Task: estimate the ML-r2SCAN+rVV10 with HSE06 band edges result for Mo5Si3 (101)/CaCO3 (21-34) (remark: this method failed a lab check).
Answer: n-type barrier height 3.01 eV